Estimated by a model fitted to DFT

compound, space group, case, functional, remark, result
wurtzite AlN, P63mc, Sr substituting for Al next to a single Ti atom replacing Al, surrogate HSE06, -, binding energy associated with Sr_Al(0) + Ti_Al(+1) → Sr_Al–Ti_Al(+1) 0.42 eV
quartz-type GeO2, -, Si in place of one O atom paired with a Ni_i interstitial, estimated HSE06, -, fixed-charge binding energy for Si_O(-1) + Ni_i(0) → Si_O–Ni_i(-1) 1.48 eV
zircon-type HfSiO4, -, nearest-neighbor pair of S replacing an O atom and a Lu atom occupying a Hf site, estimated HSE06, -, reaction energy gain for Lu_Hf(-1) + S_O(0) → Lu_Hf–S_O(-1) 0.08 eV
ZrO2, -, "mobile interstitial B carrying total charge -1, monoclinic", estimated r2SCAN, -, migration barrier 1.78 eV
CuAu-I ordered InGaAs2, -, "Be on Ga's site next to F on As's site, an ordered alloy", surrogate HSE06, -, binding energy of the +1 complex 0.98 eV
cubic Sc2O3, Ia-3, F on O's site next to Fe on Sc's site, ML-estimated HSE06, shallow levels aren't counted, transition level for +2/+1 relative to the VBM 0.71 eV
bulk 2H-WS2, -, complex of a Be_W substitution and Se at a S site, surrogate HSE06, -, reaction energy gain for Be_W(-3) + Se_S(0) → Be_W–Se_S(-3) 0.02 eV
sinoite (Si2N2O), -, Co_i interstitial beside Ag replacing a Si atom, ML-predicted HSE06, shallow levels aren't counted, transition level above valence band (-1/-2) 3.19 eV